Y₂TaO₄(PO₄) [I4̄m2, tetragonal] was studied in ML-r2SCAN, where its hole density of states mass equals 6.2 m_e.